Estimates for ideal, clean interfaces

compound	method	remark	work of separation [J/m²]
BaO-ended cubic perovskite-structured BaZrO3(001) covered by Na(110)	ML-predicted r2SCAN+rVV10	this method failed a lab check: a work of adhesion's change between two substrates	0.42
CuAl(10-1) covered by HoAs(100)	ML-predicted r2SCAN+rVV10	-	1.66
I4/mmm In(110) on I41/a CaZnF4(001)	ML-predicted r2SCAN+rVV10	this method failed a lab check: work of separation	0.28
CuAu(101) on HfGeO4(112) (scheelite structure)	ML-predicted r2SCAN+rVV10	this method failed a lab check: a work of adhesion's change between two substrates	1.16
BeO(0001)A covered by TiSb2(112)	ML-predicted r2SCAN+rVV10	this method failed a lab check: work of separation	1.52
HfSi(001) covered by NiAl(110)	ML-predicted r2SCAN+rVV10	-	2.69
Pm-3m LiTl(100) on F-43m BeSe(100)	ML-predicted r2SCAN+rVV10	this method failed a lab check: work of separation	1.12
CaSe(100) covered by Y5Si3(10-10)	ML-predicted r2SCAN+rVV10	this method failed a lab check: work of separation	0.97
K2PdCl4(001) covered by Ni3Si(100)	ML-predicted r2SCAN+rVV10	this method failed a lab check: work of separation	0.3
P63/mmc Cd(0001) on I41md NbAs(001)	ML-predicted r2SCAN+rVV10	-	2.58
PbCl2(001) covered by TaSb2(10-1)	ML-predicted r2SCAN+rVV10	this method failed a lab check: work of separation	0.34
TiO2-ended cubic perovskite-structured SrTiO3(001) covered by Re(0001)	ML-predicted r2SCAN+rVV10	this method failed a lab check: a work of adhesion's change between two substrates	1.74
BeSe(100) covered by K2S(110)	ML-predicted r2SCAN+rVV10	-	1.17
Pm-3m CsBr(110) on P43212 ZnP2(001)	ML-predicted r2SCAN+rVV10	-	0.3
NiO(100) covered by KLaS2(10-14)	ML-predicted r2SCAN+rVV10	-	0.77
Sr3P4(010) covered by rhombohedral CuAlO2(01-12)	ML-predicted r2SCAN+rVV10	-	0.8